Estimated by a model fitted to DFT

P21/m Ta2Se3(10-1) on P63/mmc TiSe(10-10) by estimated r2SCAN+rVV10 -> ideal work of separation 0.4 J m-2
Co (0001)–N-terminated Ta2N (−12−11) interface by estimated r2SCAN+rVV10 (remark: this method has passed no lab check, and failed one on pairs that react) -> ideal work of separation 3.8 J m-2
P4/mmm MnIr(110) on P63/mmc MoTe2(0001) by estimated r2SCAN+rVV10 (remark: this method failed a lab check: work of separation) -> ideal work of separation 1.3 J m-2
film of Fm-3m Co2MnSi (110) on R-3c NdAlO3 (10-14) by estimated r2SCAN+rVV10 (remark: this method failed a lab check: work of separation) -> ideal work of separation 1.4 J m-2
film of C2/c BiO2 (100) on Pnma LaGaO3 (100) by estimated r2SCAN+rVV10 -> ideal work of separation 0.9 J m-2
film of Fm-3m Ag (110) on P-3m1 Ag2F (01-11) by estimated r2SCAN+rVV10 -> ideal work of separation 1.6 J m-2
Pnma TiB(001) on P4/mbm Nb3Si2(100) by estimated r2SCAN+rVV10 -> ideal work of separation 4.1 J m-2
film of I4/mmm TiAl3 (001) on Pm-3n Nb3Au (110) by estimated r2SCAN+rVV10 -> ideal work of separation 3.9 J m-2